Zn$_2$ZrGeN$_4$ (P$\bar{1}$) | ML-r2SCAN meta-GGA | shear modulus: 76 GPa
CsNbOF$_4$ (C2), F–O antisite pair, charge: 0 | ML-r2SCAN meta-GGA | energy to exchange two nearby atoms: 0.51 eV